Formula & Space group & Case & Functional & Remark & Result \\
\hline
Zr3Ni3Ag3Sn6Pt4 & #160 & (01-12) slab & ML-DFT-r2SCAN & - & E_vac − EF 4.35 eV \\
YP5 & #11 & O-for-P substitution (O_P) & ML-DFT-HSE06 & further charges may be stable & (+1/0) level relative to the valence band maximum 0.61 eV \\
interface between CoPt and Si (111) & - & - & ML-DFT-r2SCAN & - & interfacial energy σ -1.56 J/m² \\
interface between Ni3B and ZnSe (110) & - & - & ML-DFT-r2SCAN & - & interfacial energy σ 1.55 J/m² \\
Sc6Mg5Sn & Cmmm & - & ML-DFT-r2SCAN & - & plasma frequency 2.59 eV \\
AlAs1−xSbx (x = 0.6875)/In0.25Al0.75As0.3125Sb0.6875 heterojunction, strained to GaSb (001) & - & - & ML-HSE06 with spin–orbit coupling & this method failed a lab check & barrier height for holes going from the first layer to the second layer -0.07 eV \\
Cr2CF & R-3m & - & ML-DFT-r2SCAN & - & enthalpy of formation -0.79 eV/atom \\
ThN (100) on a NbRh3 (100) substrate & - & - & ML-r2SCAN+rVV10 & this method failed a lab check & ideal work of separation 3.51 J/m² \\
InMo & Cmmm & (112) surface & ML-DFT-r2SCAN & - & E_surf 1.13 J/m² \\
TeO2 & #92 & In-for-Te substitution (In_Te) & ML-r2SCAN with HSE06 band edges & further charges may be stable & (0/-1) level relative to the valence band maximum 1.03 eV \\
Y10Pt5Sr & P4/nbm & - & ML-DFT-r2SCAN & - & incompressibility 61 GPa \\
TbTiO3Cl & C2/m & - & ML-DFT-r2SCAN & - & electron effective mass 7.4 m₀ \\
interface between TiNiGa and SiGe (001) & - & - & ML-r2SCAN with HSE06 band edges & this method failed a lab check & electron barrier height 0.53 eV \\
LiMg10Te2As5P12 & #2 & temp. 300 K & ML-DFT-r2SCAN & - & kL (no isotope scattering) 2.39 W/m-K \\
Ga2TeSe2 & #109 & - & ML-r2SCAN+rVV10 & - & modulus of rigidity (G) 19.9 GPa \\
Hf11Nb5N16 & #107 & neutral N vacancy defect (Vac_N), N-rich conditions & ML-DFT-r2SCAN & - & formation energy 0.95 eV \\
Ti3Ir4Zn & #51 & - & ML-DFT-r2SCAN & - & plasma frequency 3.56 eV \\
GeZnGa & #38 & - & ML-DFT-r2SCAN & - & enthalpy of formation 0.05 eV/atom \\
Al2Si2Sn13Se16O5 & Cm & - & ML-DFT-HSE06 & - & optical dielectric constant 8.4 \\
Er4Al4Pt3Au & #62 & - & ML-DFT-r2SCAN & - & plasma frequency 3.16 eV \\
interface between NbSn2 and diamond (111) & - & - & ML-r2SCAN with HSE06 band edges & this method failed a lab check & electron barrier height 4.02 eV \\
CrTeSe4 & #12 & - & ML-r2SCAN+rVV10 & - & incompressibility 36.0 GPa \\
La2Ru3 & R-3m & (10-11) surface & ML-DFT-r2SCAN & - & E_surf 1.13 J/m² \\
Sm3RuO7 & #38 & (001) slab & ML-r2SCAN+rVV10 & - & E_surf 1.36 J/m² \\